Surrogate-model predictions

Within ML-estimated r²SCAN+rVV10, the tetragonal BaNb<sub>7</sub>O<sub>9</sub>(001)/orthorhombic Ag<sub>2</sub>SO<sub>4</sub>(001) interface (remark: this method failed a lab check: work of separation) is found to have a work of separation of 1.14 J/m².
Within ML-estimated r²SCAN+rVV10, the cubic LaNi<sub>2</sub>(111)/hcp Tl(0001) interface is found to have a work of separation of 1.66 J/m².
the rock-salt LiF(100)/orthorhombic Zn<sub>2</sub>SnO<sub>4</sub>(001) [spinel (100)] interface was studied in ML-estimated r²SCAN+rVV10, where its work of separation equals 0.71 J/m².
Within ML-estimated r²SCAN+rVV10, the tetragonal Zr<sub>3</sub>Te(110)/L-Mg<sub>2</sub>NF(101) interface (remark: this method failed a lab check: work of separation) is found to have a work of separation of 2.15 J/m².
Pm-3m ZrRu(100) on P4/mmm TaRu(110) was studied in ML-estimated r²SCAN+rVV10, where its work of separation equals 5.27 J/m².
Fddd TiGe2(010) on Pnma GdAlO3(110) was studied in ML-estimated r²SCAN+rVV10 (remark: this method failed a lab check: work of separation), where its work of separation equals 1.39 J/m².
the cubic LaSb(100)/cubic LaTe(100) interface was studied in ML-estimated r²SCAN+rVV10, where its work of separation equals 1.4 J/m².
Within ML-estimated r²SCAN+rVV10, P63/mmc Pt2Si3(0001) on I41/amd Sn(101) is found to have a work of separation of 1.87 J/m².
Within ML-estimated r²SCAN+rVV10, I4/mcm Ta2Ni(211) on C2/m NbAs2(20-1) is found to have a work of separation of 3.64 J/m².
the tetragonal BaTe<sub>3</sub>(001)/tetragonal TmOI(001) interface was studied in ML-estimated r²SCAN+rVV10, where its work of separation equals 0.18 J/m².
the tetragonal TaP(103)/phase III KNO<sub>3</sub>(11-20) interface was studied in ML-estimated r²SCAN+rVV10 (remark: this method failed a lab check: work of separation), where its work of separation equals 0.63 J/m².
P6/mmm FeSn(20-21) on Pm-3m LuMg(110) was studied in ML-estimated r²SCAN+rVV10, where its work of separation equals 2.28 J/m².